Estimates, from a fitted model

For each compound: ML-estimated static dielectric constant; ML-estimated band gap [eV]; ML-estimated formation enthalpy [eV/atom]
Ag₂S₂O₇ (silver pyrosulfate) (#2) | 10, 4.56, -1.19
CaSr(SiO₃)₂ | 8, 7.29, -3.41
ErNbO4 | 18, 4.95, -3.46
GaMoO₄ | 20, 1.73, -2.09
CaLa2Hf2Ge2O12 | 16, 5.26, -3.25
Na₁.₅₅Ag₀.₄₅MoO₄ (#227) | 7.6, 3.53, -1.93
Ba₄PrNd₃O₁₀ | 27, 4.36, -3.35
NdFeB₅O₁₀ | 8, 3.38, -2.75
V₄In₆O₁₃ (#217) | 17, 1.20, -2.11
Hf0.57Y0.43O1.943 | 27, 5.03, -3.86
NdSrO₃ | 22, 4.47, -3.25
Sn₂O₃ (tin sesquioxide) | 11, 2.54, -1.73
CsCoGeO₄ | 7.5, 2.75, -1.81
Ba₃SrNb₂In₂O₁₂ | 30, 3.60, -2.94
BaH₈N₂O₁₀ | 5.5, 4.46, -0.92
RbAg₂BO₃ | 9, 2.64, -1.43
PbSn₀.₅₉Ti₀.₄₁O₃ | 718, 3.25, -1.98
KGdSiO₄ | 11, 6.42, -3.30
Sr3CaNb2S9 (P-3m1) | 27, 1.67, -1.77
NaOsO₄ | 10, 1.06, -1.29
Ba0.37Ca0.63ZrO3 | 43, 5.26, -3.68
Sr₄PrB₃O₁₀ | 11, 5.67, -3.22
TbNi₃HO₄ | 14, 2.05, -1.76
CaGdGaO₄ | 14, 5.12, -3.17
ErCu₂O₅ | 13, 1.23, -1.76
MgAlAsO₅ | 6.9, 5.97, -2.60
MnS₂C₃Cl₇O | 4.3, 3.92, -0.57
TbTiTaS₆ | 40, 0.69, -1.55
Ba₆AlAs₅Se₆ | 14, 1.36, -1.57
Ba3Ta2ZnS9 | 32, 1.67, -1.69
CsNiPO₄ (#14) | 6.3, 4.21, -2.22
Ba₁.₉₅Sr₀.₀₅YNbCe₀.₀₁₆O₆.₀₃₂ | 43, 3.81, -3.43